A fitted model's guesses for known or invented materials (not calculations).

BeO(0001)B [P6_3mc] deposited on As2Te3(001) [C2/m]
functional: ML-r²SCAN+rVV10 with HSE06 band edges
valence offset (film less substrate): -3.10 eV

BP(100) [F-43m] covered by Ti5Si4(100) [P4_12_12]
functional: ML-r²SCAN+rVV10 with HSE06 band edges
remark: this method failed a lab check
electron barrier: 0.99 eV

bilayer YCS
functional: ML-r²SCAN+rVV10
remark: this method failed a lab check
work of separation: 0.348 J/m²

Cr4C3N (Pmm2)
functional: ML-r²SCAN
predicted band gap: 0.00 eV

Fe3Mo5PtSi3 (P-1), (10-1) surface
functional: ML-RPBE
adsorption energy of OH by RPBE: -0.83 eV

hexagonal Gd6MoBi2 (P-62m)
functional: ML-r²SCAN+rVV10
shear modulus: 32.1 GPa

BaAu4Sn4 (C2/m), Sn migration by the vacancy mechanism, path: the easiest
functional: ML-r²SCAN on a learned potential's paths
migration barrier: 0.73 eV

monoclinic Mg2V2Co3O10 (C2)
functional: ML-r²SCAN+U, with HSE06's ε∞
static permittivity: 13.5

orthorhombic In2WO6 (Pca2_1), Cr dopant on an In site (CrIn), at the defect's most favorable μ limit
functional: ML-r²SCAN with HSE06 band edges
remark: further charges may be stable
formation energy with Fermi level in mid gap: 0.04 eV

trigonal Cd2In2RuC6N8 (P-31m), Ru on the C site (RuC)
functional: ML-DD-RSH-CAM
remark: further charges may be stable
transition level above valence band (0/-1): 2.35 eV

triclinic TiZr7O16 (P-1)
functional: ML-r²SCAN
mean lattice thermal conductivity with one isotope of each element at 300 K by the Boltzmann equation in r2SCAN: 5.7 W/(m K)

(2 1 1) cubic Ni3IrAs surface (Pm-3m)
functional: ML-r²SCAN
surface energy: 1.35 J/m2